ML-r2SCAN predicts that Sc₂Nb₃GaGe₄Ru₈ (space group R32, no. 155) has a resistivity at 300 K of 53 μΩ cm.
ML-r2SCAN predicts that TaV₂Au₂ (space group I4/mmm, no. 139) has a resistivity at 300 K of 39.4 μΩ cm.
ML-r2SCAN predicts that Mg₂Ni₃Rh (space group R3̄m, no. 166) has a resistivity at 300 K of 15.5 μΩ cm.
ML-r2SCAN gives FeB-type YbAg a resistivity at 300 K of 13.0 μΩ cm.